Neural-network predictions for known or invented materials

Formula, Space group, Method, Remark, Result
amorphous Zr85Co9Ca6 oxynitride with 13% N, -, ML-DFT-r2SCAN, a learned potential made the glass, static k value 24.1
RuO2 on 6H-SiC(000-1), -, ML-r²SCAN with HSE06 band edges, this method failed a lab check, n-type Schottky barrier 1.77 eV
Ge6N4Te3S3, R-3, ML-DFT-HSE06, -, predicted bandgap energy 1.95 eV
ScNiGa2 on Ga2AsP(001), -, ML-r²SCAN with HSE06 band edges, this method failed a lab check, n-type Schottky barrier 0.82 eV
InGaAs2(001) [zincblende (100)]/BaCu2Se2(100), -, ML-r²SCAN+rVV10 with HSE06 band edges, -, valence band step from BaCu2Se2 to InGaAs2 0.23 eV
K2UBr2Cl4, C2/m, ML-r²SCAN+U+rVV10, -, effective mass of electrons 17.5 m₀
a-(HfO2)0.615(SiO2)0.205(MgO)0.154(Al2O3)0.026, -, ML-DFT-r2SCAN, a learned potential made the glass, static k value 13.8
Fd-3m LuRh2(100) on P-4m2 InGaAs2(100) [zincblende (110)], -, ML-r²SCAN+rVV10 with HSE06 band edges, this method failed a lab check, n-type Schottky barrier 0.10 eV